Q: What does ML-DFT-r2SCAN give for K<sub>2</sub>Na<sub>2</sub>Sm<sub>4</sub>Nb<sub>2</sub>O<sub>13</sub> (#15)?
A: The electron effective mass for density of states calculations is 6.7 m_e.

Task: estimate the ML-DFT-r2SCAN result for Rb<sub>2</sub>Pd(CO<sub>2</sub>)<sub>2</sub>Cl<sub>2</sub> (#64).
Answer: electron effective mass for density of states calculations 8.2 m_e

Q: What does ML-DFT-r2SCAN give for SrLiRhCl<sub>3</sub>F<sub>3</sub> (#163)?
A: The electron effective mass for density of states calculations is 12.6 m_e.

Task: estimate the ML-r2SCAN+rVV10 result for LuIn<sub>2</sub>Se<sub>4</sub> (#126).
Answer: electron effective mass for density of states calculations 0.60 m_e

Q: What does ML-DFT-r2SCAN give for NaLa2OsO6 (P21/c)?
A: The electron effective mass for density of states calculations is 4.8 m_e.

Q: What does ML-r2SCAN+rVV10 give for RbSc(IO3)4 (Cc)?
A: The electron effective mass for density of states calculations is 3.2 m_e.

Task: estimate the ML-r2SCAN+rVV10 result for C8H6FN3O2 (P-1).
Answer: electron effective mass for density of states calculations 6.5 m_e

Q: What does ML-r2SCAN+U give for La<sub>2</sub>Cr<sub>3</sub>BiF<sub>15</sub> (#15)?
A: The electron effective mass for density of states calculations is 7.3 m_e.

Task: estimate the ML-r2SCAN+U result for V<sub>4</sub>Cr<sub>9</sub>Co<sub>3</sub>As<sub>8</sub>O<sub>48</sub> (#6).
Answer: electron effective mass for density of states calculations 6.9 m_e

Q: What does ML-r2SCAN+rVV10 give for Rb<sub>3</sub>Sn<sub>3</sub>PaS<sub>8</sub> (#166)?
A: The electron effective mass for density of states calculations is 6.5 m_e.

Q: What does ML-r2SCAN+rVV10 give for Ba<sub>5</sub>P<sub>2</sub>OS (#36)?
A: The electron effective mass for density of states calculations is 0.48 m_e.

Task: estimate the ML-r2SCAN+rVV10 result for Na<sub>2</sub>Ag<sub>2</sub>P<sub>2</sub>S<sub>6</sub> (#12).
Answer: electron effective mass for density of states calculations 0.72 m_e